Rough figures, taken from calculations and perturbed at random.

The approximate r2SCAN+rVV10 with HSE06 band edges value of the valence-band edge of HfSeS above that of Mo<sub>0.5</sub>W<sub>0.5</sub>Te<sub>2</sub> for 1L-W<sub>0.5</sub>Mo<sub>0.5</sub>Te<sub>2</sub>/1L-HfSeS (remark: this method failed a lab check: barrier for holes) is about -0.9 eV.
The approximate r2SCAN (Ansatz, on a learned potential's structure, mesh ang: 32) number for the energy of segregation per defect of a Mo Σ3(111) grain boundary with a vacancy at the loose site (2-fold supercell) is -2.20 eV.
The entry for the Al<sub>0.75</sub>In<sub>0.25</sub>Sb/Al<sub>0.4375</sub>In<sub>0.5625</sub>Sb interface on a (001) In<sub>0.5625</sub>Al<sub>0.4375</sub>Sb substrate records the approximate HSE06 + spin-orbit coupling conduction-band edge of In<sub>0.5625</sub>Al<sub>0.4375</sub>Sb above that of In<sub>0.25</sub>Al<sub>0.75</sub>Sb as about 0.0 eV.
With approximate HSE06 + spin-orbit coupling, the electron barrier height shift for As substituting for Ge in plane 5 (site 3, 2 Ge and 2 Si neighbors) at the a-Ti<sub>0.50</sub>(Si,Ge)0.50/Si<sub>0.5</sub>Ge<sub>0.5</sub> interface, sample 22 is -0.83 eV.
Approximate hybrid DFT (HSE06) energy of segregation to the interface from within GaN for Al- or Ga-site Fe at the AlN-on-GaN(0001) interface (2.85×10¹⁴ per cm²): about -0.10 eV.
The approximate r2SCAN+rVV10 with HSE06 band edges data give the valence-band edge of MoSTe above that of MgAl<sub>2</sub>Se<sub>4</sub> for MgAl2Se4 on MoSTe (remark: this method failed a lab check: barrier for holes) as 0.6 eV.
Within approximate r2SCAN (VASP, relaxed), the electron barrier height shift for B for Si in plane 5 (site 1, with 4 Si as neighbours) at a contact of amorphous Ti0.50Si0.50 on Si, sample 13 comes to 0.90 eV.
In the case of Zn_Ge or Zn_Si at the Si<sub>0.5</sub>Ge<sub>0.5</sub>/Si(001) interface (1.69×10¹⁴ per cm²) (remark: the alloy is an ordered stand-in), the energy of segregation to the interface from within Si<sub>0.5</sub>Ge<sub>0.5</sub> from approximate hybrid DFT (HSE06) is 0.08 eV.
Approximate hybrid DFT (HSE06) | the In<sub>0.5</sub>Al<sub>0.5</sub>As/In<sub>0.5</sub>Ga<sub>0.5</sub>As(001) interface | conduction-band edge of In<sub>0.5</sub>Al<sub>0.5</sub>As above that of In<sub>0.5</sub>Ga<sub>0.5</sub>As | 0.6 eV
The entry for V<sub>Ti</sub>-mediated Co<sub>Ti</sub> diffusion in hcp titanium (remark: The search reached its limit of time before it had tried every likely hop, so a lower path is likelier than usual) records the approximate DFT (r2SCAN) activation energy for diffusion as 2.95 eV.
With the approximate r2SCAN+rVV10 with HSE06 band edges functional, the valence-band edge of WSTe above that of Mo<sub>0.75</sub>W<sub>0.25</sub>Se<sub>2</sub> for Mo0.75W0.25Se2 on WSTe (remark: this method failed a lab check: barrier for holes) works out to 0.8 eV.
